# Predictions of a model fitted to DFT (not calculations)

When CaPbO2 (space group Pmmn) is calculated with ML-r2SCAN+rVV10 shifted to the HSE06 gap, the direct-transition absorption onset at α = 10 × 10⁴ cm⁻¹ is 2.82 eV.
We ran ML-r2SCAN+rVV10 shifted to the HSE06 gap on KNaPb2F6 (space group R3) and found that its direct-transition absorption onset at α = 10 × 10⁴ cm⁻¹ is 5.93 eV.
When Ca8Nb3SbO18 (space group Pbcm) is calculated with ML-r2SCAN+U shifted to the HSE06 gap, the direct-transition absorption onset at α = 10 × 10⁴ cm⁻¹ is 5.50 eV.
When K3NpF8 (space group I4/mmm) is calculated with ML-r2SCAN shifted to the HSE06 gap, the direct-transition absorption onset at α = 10 × 10⁴ cm⁻¹ is 5.91 eV.
We ran ML-r2SCAN shifted to the HSE06 gap on SnF2 (space group C2/c) and found that its direct-transition absorption onset at α = 10 × 10⁴ cm⁻¹ is 4.56 eV.
When CsLa2TiAlS2O14 (space group P2_1/c) is calculated with ML-r2SCAN shifted to the HSE06 gap, the direct-transition absorption onset at α = 10 × 10⁴ cm⁻¹ is 5.10 eV.
When CoGa5(BO3)6 (space group P-1) is calculated with ML-r2SCAN shifted to the HSE06 gap, the direct-transition absorption onset at α = 10 × 10⁴ cm⁻¹ is 4.90 eV.
We ran ML-r2SCAN shifted to the HSE06 gap on TcTaO6 (space group R-3) and found that its direct-transition absorption onset at α = 10 × 10⁴ cm⁻¹ is 2.76 eV.
We ran ML-r2SCAN+U shifted to the HSE06 gap on BiCoMn2O6 (space group C2221) and found that its direct-transition absorption onset at α = 10 × 10⁴ cm⁻¹ is 2.31 eV.
When TiMnIrGe (space group F-43m) is calculated with ML-r2SCAN shifted to the HSE06 gap, the direct-transition absorption onset at α = 10 × 10⁴ cm⁻¹ is 2.31 eV.
We ran ML-r2SCAN+rVV10 shifted to the HSE06 gap on Mg4Bi2PtS3 (space group P2_1) and found that its direct-transition absorption onset at α = 10 × 10⁴ cm⁻¹ is 1.93 eV.
When Na6Tl2In2GeBr12 (space group P2/c) is calculated with ML-r2SCAN+rVV10 shifted to the HSE06 gap, the direct-transition absorption onset at α = 10 × 10⁴ cm⁻¹ is 3.56 eV.